{"formula": "1L Sb2Te3 on an AuAl2 (111) electrode", "xc": "ML-r2SCAN+rVV10", "unrelaxed separation energy per unit area [J/m^2]": 0.79}
{"formula": "monolayer MoSe2 on Pb(100)", "xc": "ML-r2SCAN+rVV10", "unrelaxed separation energy per unit area [J/m^2]": 0.38}
{"formula": "1L ZrS2 on a Ta2Se electrode", "xc": "ML-r2SCAN+rVV10", "unrelaxed separation energy per unit area [J/m^2]": 0.43}
{"formula": "monolayer WSSe (Se side down) on Pd(110)", "xc": "ML-r2SCAN+rVV10", "unrelaxed separation energy per unit area [J/m^2]": 1.34}
{"formula": "1L MoSe2 on a Ti (0001) electrode", "xc": "ML-r2SCAN+rVV10", "unrelaxed separation energy per unit area [J/m^2]": 1.97}
{"formula": "1L ZrSe3 on an AuIn2 (111) electrode", "xc": "ML-r2SCAN+rVV10", "unrelaxed separation energy per unit area [J/m^2]": 0.88}
{"formula": "1L MoSSe (Se side down) on an AuAl2 (111) electrode", "xc": "ML-r2SCAN+rVV10", "unrelaxed separation energy per unit area [J/m^2]": 0.58}
{"formula": "1L SnSe2 on a Hf (10-10) electrode", "xc": "ML-r2SCAN+rVV10", "unrelaxed separation energy per unit area [J/m^2]": 7.19}
{"formula": "1L α-In2Se3 (octahedral In down) on a NbN (100) electrode", "xc": "ML-r2SCAN+rVV10", "unrelaxed separation energy per unit area [J/m^2]": 1.88}
{"formula": "1L HfSe2 on a Sn (100) electrode", "xc": "ML-r2SCAN+rVV10", "unrelaxed separation energy per unit area [J/m^2]": 0.40}
{"formula": "1L phosphorene on an Os (0001) electrode", "xc": "ML-r2SCAN+rVV10", "unrelaxed separation energy per unit area [J/m^2]": 3.72}
{"formula": "monolayer MoTe2 on Pt(111)", "xc": "ML-r2SCAN+rVV10", "unrelaxed separation energy per unit area [J/m^2]": 1.41}
{"formula": "1L SnS on a Nb (100) electrode", "xc": "ML-r2SCAN+rVV10", "unrelaxed separation energy per unit area [J/m^2]": 4.93}
{"formula": "1L InSe on a TaSe2 electrode", "xc": "ML-r2SCAN+rVV10", "unrelaxed separation energy per unit area [J/m^2]": 0.24}
{"formula": "1L α-In2Se3 (octahedral In down) on a Co (10-10) electrode", "xc": "ML-r2SCAN+rVV10", "unrelaxed separation energy per unit area [J/m^2]": 3.11}
{"formula": "1L PtS2 on a V (100) electrode", "xc": "ML-r2SCAN+rVV10", "unrelaxed separation energy per unit area [J/m^2]": 6.63}
{"formula": "1L ZrS2 on an Ir (111) electrode", "xc": "ML-r2SCAN+rVV10", "unrelaxed separation energy per unit area [J/m^2]": 1.67}
{"formula": "1L MoSSe (Se side down) on a TaN (110) electrode", "xc": "ML-r2SCAN+rVV10", "unrelaxed separation energy per unit area [J/m^2]": 1.36}
{"formula": "1L PdSe2 on a Pt (110) electrode", "xc": "ML-r2SCAN+rVV10", "unrelaxed separation energy per unit area [J/m^2]": 2.01}
{"formula": "1L ZrNCl on a NiTe2 electrode", "xc": "ML-r2SCAN+rVV10", "unrelaxed separation energy per unit area [J/m^2]": 0.22}
{"formula": "1L HfS2 on a TiC (100) electrode", "xc": "ML-r2SCAN+rVV10", "unrelaxed separation energy per unit area [J/m^2]": 0.53}
{"formula": "1L Bi2Se3 on a Co (0001) electrode", "xc": "ML-r2SCAN+rVV10", "unrelaxed separation energy per unit area [J/m^2]": 1.94}
{"formula": "1L PtSe2 on a TiN (100) electrode", "xc": "ML-r2SCAN+rVV10", "unrelaxed separation energy per unit area [J/m^2]": 1.02}
{"formula": "1L GaS on a Fe (110) electrode", "xc": "ML-r2SCAN+rVV10", "unrelaxed separation energy per unit area [J/m^2]": 1.14}
{"formula": "1L phosphorene on a graphite electrode", "xc": "ML-r2SCAN+rVV10", "unrelaxed separation energy per unit area [J/m^2]": 0.34}
{"formula": "monolayer BiOI on Ta(110)", "xc": "ML-r2SCAN+rVV10", "unrelaxed separation energy per unit area [J/m^2]": 0.82}
{"formula": "1L PbI2 on a ZrSiSe electrode", "xc": "ML-r2SCAN+rVV10", "unrelaxed separation energy per unit area [J/m^2]": 0.21}
{"formula": "1L GaS on a VS2 electrode", "xc": "ML-r2SCAN+rVV10", "unrelaxed separation energy per unit area [J/m^2]": 0.26}
{"formula": "monolayer ZrSe2 on TiN(100)", "xc": "ML-r2SCAN+rVV10", "unrelaxed separation energy per unit area [J/m^2]": 1.00}
{"formula": "monolayer TiS3 on VN(100)", "xc": "ML-r2SCAN+rVV10", "unrelaxed separation energy per unit area [J/m^2]": 0.79}
{"formula": "1L WSSe (S side down) on a Ti2CCl2 electrode", "xc": "ML-r2SCAN+rVV10", "unrelaxed separation energy per unit area [J/m^2]": 0.29}
{"formula": "monolayer WSi2N4 on Ag(110)", "xc": "ML-r2SCAN+rVV10", "unrelaxed separation energy per unit area [J/m^2]": 0.43}